| formula | theory | remark | effective work function [eV] |
|---|---|---|---|
| CaPb on amorphous SiO2 | ML-r2SCAN meta-GGA | a learned potential made the glass; this method failed a lab check | 3.1 |